Surrogate-model predictions

## diamond cubic elemental silicon in Fd-3m, Pd–P defect pair (Pd_Si–P_Si)
surrogate DFT-HSE06 results
binding energy of the complex (isolated defects minus complex) for P_Si¹⁺ + Pd_Si⁰ -> (P_Si–Pd_Si)¹⁺: 0.54 eV

## monoclinic zirconium(IV) oxide, Si–P defect pair (Si_Zr–P_O)
ML-estimated DFT-HSE06 results
binding energy of the complex (isolated defects minus complex) for P_O⁷⁺ + Si_Zr⁰ -> (P_O–Si_Zr)⁷⁺: 2.48 eV

## wurtzite gallium mononitride, Fe–C defect pair (Fe_i–C_i)
ML-predicted DFT-HSE06 results
binding energy of the complex (isolated defects minus complex) for neutral pair from neutral constituents: 1.54 eV

## h-boron nitride in P6_3/mmc, Na–C defect pair (Na_i–C_B)
surrogate DFT-HSE06 results
binding energy of the complex (isolated defects minus complex) for C_B⁰ + Na_i¹⁻ -> (C_B–Na_i)¹⁻: 1.8 eV

## θ-Al2O3 in C2/m, S on O's site next to Si on Al's site
estimated DFT-HSE06 results
binding energy of the complex (isolated defects minus complex) for neutral pair from neutral constituents: 0.45 eV

## 4H-carborundum, Lu–In defect pair (Lu_C–In_Si)
surrogate DFT-HSE06 results
binding energy of the complex (isolated defects minus complex) for In_Si¹⁻ + Lu_C¹⁻ -> (In_Si–Lu_C)²⁻: -0.41 eV

## o-hafnium(IV) oxide in Pca2_1, Mn–Cu defect pair (Mn_i–Cu_i)
ML-predicted DFT-HSE06 results
binding energy of the complex (isolated defects minus complex) for Cu_i¹⁺ + Mn_i¹⁻ -> (Cu_i–Mn_i)⁰: 0.84 eV

## alpha-quartz silicon(IV) oxide in P3_221, O–Ba defect pair (O_i–Ba_Si)
ML-DFT-HSE06 results
binding energy of the complex (isolated defects minus complex) for Ba_Si²⁻ + O_i⁰ -> (Ba_Si–O_i)²⁻: 1.24 eV

## hafnium(IV) silicate in I4_1/amd, S–P defect pair (S_O–P_O)
ML-estimated DFT-HSE06 results
binding energy of the complex (isolated defects minus complex) for P_O¹⁺ + S_O⁰ -> (P_O–S_O)¹⁺: 1.35 eV

## ordered Hf0.5Zr0.5O2 in Pc, Li–Al defect pair (Li_Zr–Al_Hf), ordered alloy
estimated DFT-HSE06 results
binding energy of the complex (isolated defects minus complex) for Al_Hf¹⁻ + Li_Zr⁰ -> (Al_Hf–Li_Zr)¹⁻: 1.04 eV

## beta-gallium sesquioxide, Mn–vacancy defect pair (Mn_i–V_Ga)
estimated DFT-HSE06 results
binding energy of the complex (isolated defects minus complex) for V_Ga³⁻ + Mn_i²⁺ -> (V_Ga–Mn_i)¹⁻: 4.22 eV

## diamond (carbon), Li–Al defect pair (Li_i–Al_C)
ML-predicted DFT-HSE06 results
binding energy of the complex (isolated defects minus complex) for Al_C¹⁻ + Li_i¹⁺ -> (Al_C–Li_i)⁰: 1.92 eV

## cubic Y2O3 in Ia-3, C on Y's site next to interstitial Mn
ML-estimated DFT-HSE06 results
binding energy of the complex (isolated defects minus complex) for neutral pair from neutral constituents: 2.84 eV

## tetragonal strontium titanium trioxide, In–Al defect pair (In_Sr–Al_Ti)
estimated DFT-HSE06 results
binding energy of the complex (isolated defects minus complex) for Al_Ti¹⁻ + In_Sr¹⁺ -> (Al_Ti–In_Sr)⁰: 0.02 eV

## zinc-blende indium monophosphide in F-43m, vacancy–I defect pair (V_P–I_P)
ML-estimated DFT-HSE06 results
binding energy of the complex (isolated defects minus complex) for I_P²⁺ + V_P¹⁺ -> (I_P–V_P)³⁺: -0.12 eV

## zinc-blende gallium monoarsenide in F-43m, Ni–K defect pair (Ni_i–K_Ga)
ML-predicted DFT-HSE06 results
binding energy of the complex (isolated defects minus complex) for neutral pair from neutral constituents: 0.95 eV